Rough figures, taken from calculations and perturbed at random

approximate r2SCAN predicts that Sn_Si with a neighbouring V_Si in charge state 0 in SiC (4H, unpaired electrons: 2) has a hopping barrier for long-range diffusion (within the (0 0 1) plane) of 5.7 eV.